Machine-learning estimates, not calculations

{"formula": "zinc-blende InP", "sg": "F-43m", "case": "nearest-neighbor pair of strontium replacing an indium atom and nitrogen in place of one phosphorus atom", "xc": "surrogate HSE06", "binding energy with pair and constituents neutral [eV]": 0.64}
{"formula": "diamond-cubic Ge", "case": "Cu-on-Ge substitution in the first coordination shell of the In-on-Ge substitution", "xc": "surrogate HSE06", "neutral complex dissociation energy [eV]": 0.65}
{"formula": "β-Si3N4", "case": "B on Si's site next to Zn on Si's site", "xc": "ML-predicted HSE06", "binding energy (positive if they attract) (B_Si(0) + Zn_Si(0) → B_Si–Zn_Si(0)) [eV]": 0.69}
{"formula": "silicon", "case": "Cl substituting for Si paired with Pt on the Si site", "xc": "ML-estimated HSE06", "binding energy of the neutral pair [eV]": 2.03}